Machine-learning estimates, not calculations

A Re_Hf substitution paired with a vacant Hf site in monoclinic HfO2 was studied in estimated HSE06 (remark: shallow levels aren't counted), where its thermodynamic charge transition level (-1/-2) from the valence band equals 2.98 eV.
Within ML-HSE06, a complex of a Te atom occupying a Si site and a N atom at an interstitial site in 4H-SiC (remark: shallow levels aren't counted) is found to have a ε(+2/+1) measured down from the conduction band edge of 2.68 eV.
Within ML-predicted r2SCAN, Cr_int, q = +2 in Ga2O3 (β-phase) is found to have an activation energy for migration of 0.66 eV.
A nearest-neighbor pair of P substituting for O and a C atom occupying an Al site in α-Al2O3 was studied in ML-predicted HSE06, where its pair binding energy at total charge +2 equals 2.57 eV.
Within ML-estimated HSE06, the Ta_Al-Co_i pair in 2H-AlN (remark: shallow levels aren't counted) is found to have a -1/-2 ionization level above the VBM of 5.57 eV.
Within ML-HSE06, the Be_Si-Cu_i complex in α-quartz SiO2 (space group P3221) (remark: shallow levels aren't counted) is found to have a +1/0 thermodynamic level (from VBM) of 2.24 eV.
An extra O atom between lattice sites next to C substituting for O in monoclinic ZrO2 was studied in ML-predicted HSE06, where its stabilization energy of the pair in C_O(-2) + O_i(-2) → C_O–O_i(-4) equals -0.59 eV.
Within ML-HSE06, the B_Hf-Mg_Zr complex in HfZrO4 (space group Pc) (an ordered alloy) is found to have a binding energy at E_F = the host's own trapped hole's level of 1.1 eV.
Lithium substituting for yttrium beside arsenic substituting for oxygen in bixbyite Y2O3 was studied in estimated HSE06, where its defect-pair binding energy for As_O(0) + Li_Y(-2) → As_O–Li_Y(-2) equals 1.16 eV.